# Estimates from a network trained on simulations (not first-principles results)

With ML-r²SCAN+rVV10, we obtain for amorphous Y48Al46Zr6 oxide (remark: a learned potential made the glass) a density of 4.37 g/cm³.